Formula & Space group & Case & Functional & Remark & E(0/-) - E_VBM [eV] \\
\hline
monoclinic TiSnO4 & Cm & Al-for-Sn substitution & ML-r2SCAN with HSE06 band edges & further charges may be stable & 0.7 \\
hexagonal AlZn10W3NO16 & P63 & Zn vacancy & ML-r2SCAN with HSE06 band edges & further charges may be stable & 0.7 \\